Surrogate-model predictions

Compound, Symmetry, System, Functional, Remark, Result
monoclinic HfO2, P21/c, Re on Hf's site next to Se on O's site, ML-HSE06, shallow levels aren't counted, (0/+) charge transition level above the VBM 3.57 eV
monoclinic Ga2O3, -, W atom occupying a Ga lattice site next to a Li atom occupying a Ga lattice site, estimated HSE06, shallow levels aren't counted, (−/0) charge transition level above the VBM 3.25 eV
HfZrO4, Pc, "La atom occupying a Zr lattice site next to an Ag atom occupying a Hf lattice site, ordered arrangement of the alloy atoms", ML-HSE06, shallow levels aren't counted, (2−/−) charge transition level above the VBM 1.2 eV
zinc-blende SiC, -, C monovacancy next to a Pd atom occupying a Si lattice site, ML-HSE06, shallow levels aren't counted, (+/2+) charge transition level above the VBM 0.11 eV
θ-Al2O3, C2/m, Cu on Al's site next to Si on Al's site, estimated HSE06, shallow levels aren't counted, (−/0) charge transition level above the VBM 3.22 eV